Surrogate-model predictions

Within ML-DFT-HSE06, interstitial Cu next to interstitial Ni in monoclinic HfO2 (space group P21/c) is found to have a binding energy Eb (> 0 is attractive) for Cu_i^+1 + Ni_i^0 → (Cu_i–Ni_i)^+1 of 0.43 eV.
C on O's site next to interstitial Na in wurtzite ZnO (space group P63mc) was studied in estimated DFT-HSE06, where its binding energy Eb (> 0 is attractive) for C_O^+2 + Na_i^+1 → (C_O–Na_i)^+3 equals -0.57 eV.
Within ML-estimated DFT-HSE06, the Hf–Y complex (Hf_Al–Y_Al) in α-aluminum oxide (space group R-3c, #167) is found to have a binding energy Eb (> 0 is attractive) for Hf_Al^-1 + Y_Al^0 → (Hf_Al–Y_Al)^-1 of 0.87 eV.
Within estimated DFT-HSE06, the C–Li complex (C_i–Li_i) in indium(III) phosphide (InP) is found to have a binding energy Eb (> 0 is attractive) for p-type limit, EF = Ev of -0.29 eV.
Within estimated DFT-HSE06, the N–N complex (N_O–N_i) in low quartz (silicon dioxide) is found to have a binding energy Eb (> 0 is attractive) for EF = Ev + Eg/2 of 2.51 eV.
The Br–C complex (Br_O–C_O) in rutile (titania) was studied in ML-estimated DFT-HSE06, where its binding energy Eb (> 0 is attractive) for Fermi level at the host's own trapped hole's level equals -0.44 eV.
Within ML-predicted DFT-r2SCAN, Ta migration by the vacancy mechanism in Ga2O3 (space group C2/m) (β-phase, on Ga's site, paired with a vacancy of Ga, charge -2) is found to have a migration barrier of 2.42 eV.
Diffusion of interstitial Ni in silicon (Si) (1+ charge state) was studied in surrogate DFT-HSE06, where its migration barrier equals 0.22 eV.